Properties predicted by machine learning for possibly hypothetical materials (not simulated directly)

BeTiO3 (R3c) by ML-r2SCAN, of the electrons alone, at long wavelengths => real part of the refractive index 2.26
Tl₂Ti₂O₇ (P2₁/c) by ML-DFT-r2SCAN => real part of the refractive index 2.34
NaDyTl₃I₃O₁₄ (I4₁/amd) by ML-DFT-r2SCAN => real part of the refractive index 1.98
Sr₄In₆O₁₃ (Iba2) by ML-DFT-r2SCAN => real part of the refractive index 2.03
Ag₂HfAs₂O₆ (C2/m) by ML-DFT-HSE06 => real part of the refractive index 1.99
VAg₂SbO₆ (Fmmm) by ML-DFT-HSE06 => real part of the refractive index 2.12
ordered Ba₀.₅Sr₀.₅TiO₃ (P4/mmm) by ML-r2SCANh, of the electrons alone, at long wavelengths => real part of the refractive index 2.33
Ca₃Rh₂H₁₂ (P3̄m1) by ML-DFT-HSE06 => real part of the refractive index 2.08
Ca₂LaAsO₆ (R3̄) by ML-DFT-r2SCAN => real part of the refractive index 1.97
ordered Zn₀.₇₅Hg₀.₂₅S (I4̄2m) by ML-DFT-HSE06 => real part of the refractive index 2.38
Sr2As2O7 (C2/m) by ML-PBE0, of the electrons alone, at long wavelengths => real part of the refractive index 1.618
NbMgF₄ (P2₁/c) by ML-DFT-HSE06 => real part of the refractive index 1.578
perovskite dysprosium orthogallate by ML-DFT-HSE06 => real part of the refractive index 2.00
InCl₃ (indium trichloride) (C2/m) by ML-DFT-HSE06 => real part of the refractive index 1.76
Lu₃O₃(TaO₄) (Cmm2) by ML-DFT-HSE06 => real part of the refractive index 1.99
Cs3FeCl5 (I4/mcm) by ML-r2SCAN+U+rVV10 and HSE06 => real part of the refractive index 1.629
YF(FH) (P21/m) by ML-DFT-r2SCAN => real part of the refractive index 1.71
KBO₂ (potassium metaborate) (R3̄c) by ML-r2SCAN, of the electrons alone, at long wavelengths => real part of the refractive index 1.524
LiFeSeS (I2₁2₁2₁) by ML-DFT-HSE06 => real part of the refractive index 2.43
SbPO3 (P-1) by ML-r2SCAN, of the electrons alone, at long wavelengths => real part of the refractive index 1.96
Cs₂Mg₂Mo₃O₁₂ (P2₁3) by ML-DFT-HSE06 => real part of the refractive index 1.68
PbGe₂O₆ (Pbcn) by ML-r2SCANh, of the electrons alone, at long wavelengths => real part of the refractive index 2.15
BiSnCl₅ (P1) by ML-DFT-HSE06 => real part of the refractive index 2.00
CuGe4GaS8 (F-43m) by ML-DFT-HSE06 => real part of the refractive index 3.00